Estimates for ideal, clean interfaces

Q: What does ML-predicted r²SCAN+rVV10 give for P6/mmm BaAg5(10-10) on Fd-3m Fe3O4(100)?
A: The work of separation is 1.87 J/m².

Task: estimate the ML-predicted r²SCAN+rVV10 result for a CrSi2-type NbGe2 (0001)/cubic YPd3 (111) junction.
Answer: work of separation 3.09 J/m²